Surrogate-model predictions

Compound; Method; Remark; Work per unit area to separate the interface into two free surfaces [J/m2]
hexagonal NdGa2(0001)/orthorhombic Cd2GeAs4(100); ML-r²SCAN+rVV10; this method failed a lab check: work of separation; 2.14
cubic Ir(111)/hexagonal SrPd5(10-10); ML-r²SCAN+rVV10; -; 3.51
tetragonal SrHBr(001)/tetragonal Sr3Ti2O7(001); ML-r²SCAN+rVV10; -; 0.26
Cmcm NiB(110) on P63/mmc Pm(0001); ML-r²SCAN+rVV10; -; 3.35
Fm-3m Ca(100) on Fm-3m NiSi2(111); ML-r²SCAN+rVV10; -; 2.29
hexagonal Hf5Ge3(0001)/face-centered cubic Al(110); ML-r²SCAN+rVV10; -; 3.14
P63/mmc Lu(0001) on P42/nmc HfO2(101); ML-r²SCAN+rVV10; this method failed a lab check: work of separation; 2.57
Mn5Si3-type Ti5Si3(0001)/A-Nd2O3(0001); ML-r²SCAN+rVV10; this method failed a lab check: work of separation; 1.94